compound, space group, functional, formation energy [eV per atom]
Ba3HgCe4As8, R-3m, ML-r²SCAN+rVV10, -1.31
Y2IN3, P-3m1, ML-r²SCAN, -1.16
Gd3IrO6, R-3, ML-r²SCAN, -2.93
Sc3Mg4In, Immm, ML-r²SCAN, -0.15
Ac16Pd31TlB32C16, I-42m, ML-r²SCAN, -0.57
ScCu2Si3, C2/m, ML-r²SCAN, -0.31
Ca24CuSn7Se28O4, Pna21, ML-HSEsol, -1.85
Zr2NiAg3Al2, P3m1, ML-r²SCAN, -0.31
SiPdTe, Pmn21, ML-r²SCAN+rVV10, -0.27
Sc2Cu8Sn9Ge6Sb4, I4/mmm, ML-r²SCAN, -0.04
CaCo4P12, Im-3, ML-r²SCAN, -0.54
NaBaTaVO6, P4/nmm, ML-r²SCAN, -2.95